Estimates for ideal, clean interfaces

- V3S(110) deposited on ScAl3(110): ML-estimated r2SCAN+rVV10 work of separation W_sep 2.4 J/m^2
- LiCoO2(10-14) deposited on KMgH3(100): ML-estimated r2SCAN+rVV10 work of separation W_sep 0.84 J/m^2
- P63/mcm Hf5Si3(10-10) on R-3 CaSnO3(10-14): ML-estimated r2SCAN+rVV10 (remark: this method failed a lab check: work of separation) work of separation W_sep 3.25 J/m^2
- ZnO(11-20) deposited on TlCl(100): ML-estimated r2SCAN+rVV10 work of separation W_sep 0.47 J/m^2
- P4/mcc NbTe4(100) on Fm-3m MgO(100): ML-estimated r2SCAN+rVV10 (remark: this method failed a lab check: work of separation) work of separation W_sep 0.37 J/m^2
- TbMg(110) deposited on ZrS2(0001): ML-estimated r2SCAN+rVV10 (remark: this method failed a lab check: work of separation) work of separation W_sep 1.95 J/m^2
- SrCaSn(100) deposited on AlF3(01-12): ML-estimated r2SCAN+rVV10 work of separation W_sep 0.67 J/m^2
- Ag3Sn(100) deposited on Pb(111): ML-estimated r2SCAN+rVV10 work of separation W_sep 1.3 J/m^2
- C2/m TiO(20-1) on R32 Ni3S2(10-11): ML-estimated r2SCAN+rVV10 work of separation W_sep 2.22 J/m^2
- NiO(100) deposited on tetragonal GeO2(101): ML-estimated r2SCAN+rVV10 work of separation W_sep 0.78 J/m^2
- Pm-3m BaNbO3(111) on P63/mmc NiAs(10-10): ML-estimated r2SCAN+rVV10 work of separation W_sep 2.45 J/m^2
- Fm-3m VH2(111) on Pnma LaYO3(110): ML-estimated r2SCAN+rVV10 (remark: this method failed a lab check: work of separation) work of separation W_sep 1.21 J/m^2
- Nb3Sn(100) deposited on Ge(100): ML-estimated r2SCAN+rVV10 (remark: this method failed a lab check: work of separation) work of separation W_sep 2.91 J/m^2
- P6/mmm FeSn(10-10) on P42/mnm TaO2(110): ML-estimated r2SCAN+rVV10 work of separation W_sep 1.21 J/m^2
- NdTe(100) deposited on BeO(11-20): ML-estimated r2SCAN+rVV10 (remark: this method failed a lab check: work of separation) work of separation W_sep 0.67 J/m^2
- WB(001) deposited on Cs(100): ML-estimated r2SCAN+rVV10 work of separation W_sep 0.92 J/m^2